crystal & space group & theory & result \\
\hline
Te₀.₆₅Sc₀.₃₅O₁.₈₂ glass & - & an ML model of a learned potential & density 4.41 g/cm³ \\
triclinic C₁₈H₁₀Ca₂CuO₁₄ & No. 2 & ML-HSE06 hybrid DFT & electronic permittivity 2.84 \\
trigonal V₂Fe₃Ru & No. 156 & ML-r2SCAN meta-GGA & bulk modulus 173 GPa \\
hexagonal ZnO(101̄0) covered by rhombohedral InSe(0001) & - & ML-r2SCAN+rVV10 with HSE06 band edges & valence offset (film less substrate) 0.85 eV \\